Approximate values from a learned model for known or invented materials:

When a nitrogen substitutional on selenium (N_{Se}) in CuBeGaSe3 (space group Cm) is calculated with ML-r²SCAN with HSE06 band edges (remark: further charges may be stable), the (0/-) level relative to the valence band maximum is 0.05 eV.